compound	space group	case	theory	result
In4W6N9	No. 44	(130)-oriented surface	ML-r²SCAN	adsorption energy of F by r2SCAN -1.58 eV
Ca2CoPdN	No. 123	(111)-oriented surface	ML-RPBE	adsorption energy of H by RPBE -0.65 eV
cadmium monosulfide	No. 217	(321)-oriented surface	ML-r²SCAN	adsorption energy of O by r2SCAN 2.23 eV
Hf3ON3	I-43m	(100) surface	ML-RPBE	adsorption energy of CO by RPBE -0.78 eV
CuSi5Ga4	P4/mmm	(110) surface	an ML model of the study of adsorption in HSE06 (starting from r2SCAN's structures)	adsorption energy of S by HSE06 -1.01 eV
Ca2PdGa	No. 11	(101)-oriented surface	an ML model of the study of adsorption in HSE06+D4 (starting from r2SCAN's structures)	adsorption energy of H by HSE06+D4 -0.65 eV
Ca2HgGeSeS3	No. 8	(010)-oriented surface	ML-RPBE	adsorption energy of CO by RPBE -0.29 eV
Sn5W3	No. 160	(11-20)-oriented surface	ML-r²SCAN	adsorption energy of H by r2SCAN -0.68 eV
ScBi	P63/mmc	(10-10) surface	an ML model of the study of adsorption in HSE06+D4 (starting from r2SCAN's structures)	adsorption energy of CO by HSE06+D4 -1.09 eV
Ag2CdSnTe3Se	No. 8	(010)-oriented surface	an ML model of the study of adsorption in HSE06+D4 (starting from r2SCAN+rVV10's structures)	adsorption energy of S by HSE06+D4 0.32 eV
Co2TiP	No. 225	(110)-oriented surface	ML-r²SCAN	adsorption energy of H by r2SCAN -0.90 eV
V3Pd2Pt3	No. 71	(101)-oriented surface	an ML model of the study of adsorption in HSE06 (starting from r2SCAN's structures)	adsorption energy of H by HSE06 -0.77 eV